Machine-learning estimates for materials that may not exist (not first-principles results).

Within ML-r2SCAN meta-GGA, Ba3MgZn2O6 [P3112] is found to have a formation energy of -2.42 eV/atom.